Estimates from a network trained on simulations (not simulated directly):

When glassy 32.5Y2O3·29.1SrO·19.9ZnO·18.5SnO2 is calculated with ML-r²SCAN+rVV10 (remark: a learned potential made the glass), the density is 5.22 g/cm³.

When Cmcm ZrSi2(021) on P42/mnm GeO2(100) is calculated with ML-r²SCAN+rVV10 with HSE06 band edges (remark: this method failed a lab check), the electron barrier is -0.07 eV.

When the (100) surface of Co3PdGe4 in P21/m is calculated with ML-RPBE, the adsorption energy of H by RPBE is -0.14 eV.

We ran ML-r²SCAN+rVV10 with HSE06 band edges on Ni2Si(001) (Pnma)/KZnF3(110) (Pm-3m), coincidence cell 2 (remark: this method failed a lab check) and found that its electron barrier is 2.15 eV.

When Y and Nb on each other's sites in YNbO4 in Pnc2 (charge: 0) is calculated with ML-r²SCAN, the energy to exchange two nearby atoms is 1.69 eV.

When Nb3Ge on GaN(000-1) is calculated with ML-r²SCAN with HSE06 band edges (remark: this method failed a lab check), the electron barrier is 0.82 eV.

We ran ML-r²SCAN+rVV10 on the (010) surface of Hg2MgSe2S in Cmc21 and found that its ionization energy is 6.04 eV.

When Cr on ZnO(000-1) is calculated with ML-r²SCAN, the interface energy is -0.09 J/m².

We ran ML-r²SCAN+D4 on the monoclinic Sn3AsP2 (20-1) surface in C2/m, monoclinic and found that its ionization energy is 4.97 eV.

When hexagonal Re7OsC8 in P-6m2, hexagonal is calculated with ML-r²SCAN, the estimated band gap is 0.00 eV.

When monoclinic Sr2InBiP in P2_1/m, monoclinic is calculated with ML-r²SCAN+rVV10, the energy of formation is -0.90 eV/atom.

We ran ML-r²SCAN on the hexagonal Nb4GaGeC2 (10-12) surface in P-6m2, hexagonal and found that its surface energy is 2.20 J/m2.